Estimates for ideal, clean interfaces

Task: estimate the ML-r2SCAN+rVV10 result for tetragonal Mo2N(101) on top of cubic LuRh2(110).
Answer: interface separation energy 4.69 J/m^2

Task: estimate the ML-r2SCAN+rVV10 result for cubic Ca(110) on top of tetragonal CuAlSe2(101) (remark: this method failed a lab check: work of separation).
Answer: interface separation energy 1.64 J/m^2

Task: estimate the ML-r2SCAN+rVV10 result for tetragonal AlInP2(100) [zincblende (110)] on top of cubic BAs(110).
Answer: interface separation energy 1.53 J/m^2

Q: What does ML-r2SCAN+rVV10 give for rhombohedral Fe2O3(01-12) on top of cubic Cu3TaS4(110)?
A: The interface separation energy is 0.59 J/m^2.